Estimates, from a fitted model

ML-estimated thermal conductivity [W m⁻¹ K⁻¹]:
La3CuAlS7, 1.1
Ge0.88Al0.12 (Fd-3m, #227), 11
LiZrAs, 8
K4Na3LuTe2O11, 1.4
Zr0.79Mo0.21CoSb, 7.1
Rb4Te3Sn, 0.70
NaNdTi2O6, 2.0
ZnSbS3, 1.1
CaEr2Mg2As4, 2.0
Mg2P2Sr, 6.9
HoTe2H6NO9, 0.8
Y3Co5O12, 7.7
Tl2SiPbS4, 0.50
LaCoSb, 1.8
Li6AgBiTe5, 0.58
Tl9FeS6, 0.49